Predictions of a model fitted to DFT for materials that may not exist

## Cu2ZnSiSeS3(010) (Cm)
ML-RPBE results
ΔE_H (RPBE): 0.7 eV

## Cd2ZnO3 (Imm2)
ML-HSE06 results
estimated E_gap: 1.1 eV

## WTi on top of a-Al2O3
ML-r2SCAN results
remark: a learned potential made the glass; this method failed a lab check
gate electrode EWF: 3.8 eV

## a-Y0.8Si0.2O1.6 on top of Ge
ML-r2SCAN with hybrid band edges results
remark: a learned potential made the glass; this method failed a lab check
conduction band offset (insulator relative to the semiconductor): 2.9 eV

## GaAg18Sb2Os9Pt6 (P1), neutral Pt vacancy, Pt-rich
ML-r2SCAN results
E_form: 1.1 eV

## NiAl10O16 (C2221)
ML-r2SCAN+U results
G: 139 GPa

## Sr2AlVO6 (Fm-3m)
ML-r2SCAN+rVV10 results
estimated E_gap: 1.5 eV

## In2MoS4 (P-1), at 300 K
ML-r2SCAN+rVV10 results
monoisotopic lattice thermal conductivity: 2.2 W/mK